Estimated by a model fitted to DFT

Formula & Space group & Case & Method & Complex binding energy for Ba_Si[2-] + Lu_Si[1-] -> (Ba_Si–Lu_Si)[3-] (> 0 is attractive) [eV] \\
\hline
beta-Si3N4 & P63/m, no. 176 & Ba_Si–Lu_Si pair & surrogate HSE06 & -0.58 \\